Estimates, from a fitted model

ML-estimated band gap energy [electronvolts]
Rb6CeTl2Se2F2 1.3
Hf2AgBiSe6 (hafnium silver bismuth selenide) 0.9
Ba2Cu0.96Ca0.04O2Cl2 2.1
O0.1Be1.9PN3 6.2
KAg5O3 (potassium silver oxide) (P42/mnm) 1.6
Ni0.72Zn0.28GeN2 2.4
K3Ga3Sn1.05Ge5.95S20 3.0
CeNbF8 (cerium niobium fluoride) 3.8
MgFeMo3O8 (magnesium iron molybdenum oxide) (P63mc) 1.1
Si3SeZn3Ag6S13 3.0
NdCeSe3 (neodymium cerium selenide) 1.1
La4Zn2As5 (lanthanum zinc arsenide) 0.35
K3.6Na0.4GeSe4 2.4
CaGeN2 (Pna21) 3.7
In1.3La0.7S3 (indium lanthanum sulfide) 1.7
CsPbI2.66Br0.34 (Pnma) 1.9
Si0.2P0.8 (Ia-3) 1.1
Sr2Mn0.94Mg0.06Ge2S6O 3.2
NaMgP0.96V0.04O4 5.8
Hg6SnTl4Se8S 1.4
I26Mn15 4.0
RuSSb 1.0
ZnCu2Sn0.2Ge0.8S4 2.0
Sc0.94Ga0.06BrO (Pmmn) 4.6
Ba3.99Eu0.01Al14O25 (Pmma) 6.1
B0.94Al0.06N 5.8
Tl3P0.05As0.95S3 1.8
Hg3Sb2S2Cl8 (C2/m) 3.3
Ge0.78Sn0.22O 2.1
BaGeS2 2.6
K1.98Cs0.02Hg3Ge2S8 2.7
PtRb2Se2 (platinum rubidium selenide) 1.6